Machine-learning estimates, not calculations

1. OsSi(110) grown on MgSiN$_2$(100): ML-r²SCAN+rVV10 interfacial work of separation 2.94 J/m²
2. P6/mmm SrPd5(10-10) on Fm-3m Co2MnSi(111): ML-r²SCAN+rVV10 interfacial work of separation 3.92 J/m²
3. F-43m AlSb(110) on Pa-3 MgSe2(100): ML-r²SCAN+rVV10 interfacial work of separation 0.48 J/m²
4. Ti$_8$C$_5$(01$\bar{1}$2) grown on Ir$_3$Si$_4$(100): ML-r²SCAN+rVV10 interfacial work of separation 3.36 J/m²
5. PdSi(101) grown on SrIn$_2$P$_2$(0001): ML-r²SCAN+rVV10 (remark: this method failed a lab check: work of separation) interfacial work of separation 2 J/m²
6. Ta(110) grown on CuGaSe$_2$(101): ML-r²SCAN+rVV10 (remark: this method failed a lab check: work of separation) interfacial work of separation 2.48 J/m²
7. Fm-3m Pd(111) on P63/mmc Ti(0001): ML-r²SCAN+rVV10 interfacial work of separation 5.71 J/m²
8. Cu$_6$Sn$_5$(100) grown on Al(111): ML-r²SCAN+rVV10 interfacial work of separation 1.63 J/m²
9. HfMo$_2$(110) grown on BaSb$_2$O$_6$(10$\bar{1}$1): ML-r²SCAN+rVV10 (remark: this method failed a lab check: work of separation) interfacial work of separation 3.78 J/m²
10. Zr$_2$Si(211) grown on Zn(10$\bar{1}$0): ML-r²SCAN+rVV10 interfacial work of separation 2.62 J/m²
11. RuGa$_2$(001) grown on rhombohedral MoS$_2$(0001): ML-r²SCAN+rVV10 interfacial work of separation 0.74 J/m²
12. Ba$_2$TiO$_4$(001) grown on Rb$_2$CaH$_4$(001): ML-r²SCAN+rVV10 interfacial work of separation 0.4 J/m²
13. WP$_2$(010) grown on Ba$_4$As$_2$O(101): ML-r²SCAN+rVV10 (remark: this method failed a lab check: work of separation) interfacial work of separation 1.04 J/m²
14. HoHg(110) grown on YRh$_2$(100): ML-r²SCAN+rVV10 interfacial work of separation 3.05 J/m²
15. Nb(110) on BaF2(111) (fluorite structure): ML-r²SCAN+rVV10 (remark: this method failed a lab check: a work of adhesion's change between two substrates) interfacial work of separation 0.71 J/m²
16. CoSi$_2$(110) grown on Cu$_2$SiS$_3$(010): ML-r²SCAN+rVV10 (remark: this method failed a lab check: work of separation) interfacial work of separation 1.68 J/m²
17. AuZn(100) grown on CdP$_2$(010): ML-r²SCAN+rVV10 (remark: this method failed a lab check: work of separation) interfacial work of separation 1.32 J/m²
18. Pm-3m YB6(111) on Fd-3m ZnGa2O4(111): ML-r²SCAN+rVV10 (remark: this method failed a lab check: work of separation) interfacial work of separation 2.24 J/m²
19. PdSi(011) grown on MgS(100): ML-r²SCAN+rVV10 (remark: this method failed a lab check: work of separation) interfacial work of separation 0.65 J/m²
20. RuO$_2$(110) grown on NbPd$_3$(001): ML-r²SCAN+rVV10 interfacial work of separation 3.93 J/m²
21. PtSi(011) grown on Ag$_2$ZnSiO$_4$(010): ML-r²SCAN+rVV10 (remark: this method failed a lab check: work of separation) interfacial work of separation 2.41 J/m²
22. YbIn(111) grown on HoTl(110): ML-r²SCAN+rVV10 interfacial work of separation 1.88 J/m²
23. Fe$_3$Al(100) grown on NaF(100): ML-r²SCAN+rVV10 (remark: this method failed a lab check: work of separation) interfacial work of separation 0.62 J/m²
24. TiSi$_2$(010) (Cmcm) grown on LaBi(100): ML-r²SCAN+rVV10 interfacial work of separation 1.44 J/m²